Ta$_{3}$Rh$_{4}$ in R$\bar{3}$m, (0001) surface plane / ML-r2SCAN / surface energy σ 2.0 J/m^2
Pr$_{2}$Zn$_{4}$RuSe$_{3}$S$_{2}$ in R3m, (0001) surface plane / ML-PBEsol / surface energy σ 0.7 J/m^2
LiMn2Al in F-43m, (221) surface / ML-r2SCAN / surface energy σ 1.5 J/m^2
Na$_{2}$C$_{2}$ in I4$_{1}$/acd, (0 0 1) surface plane / ML-r2SCAN / surface energy σ 0.3 J/m^2